Learned estimates of DFT results for real and hypothetical materials (not simulated directly):

[ML-r²SCAN+rVV10] BaB2PbS5 in P21/m, monoclinic: bulk modulus = 34.9 GPa
[ML-r²SCAN with HSE06 band edges] MoN on 6H-SiC(000-1) (remark: this method failed a lab check): electron barrier = 1.35 eV
[ML-r²SCAN+rVV10] fcc Al(111) on an orthorhombic Sr2Ge(100) substrate (remark: this method failed a lab check): work of separation = 1.03 J/m²
[ML-r2SCAN] Sr-Ca-Sn compound Sr2CaSn2 in C2/m, monoclinic: formation energy = -0.74 eV/atom